# Neural-network predictions for real and hypothetical materials

crystal; space group; functional; bulk modulus B_0 [GPa]
Ca2CuLa4Zr2; P-62m, #189; ML-r²SCAN; 33.2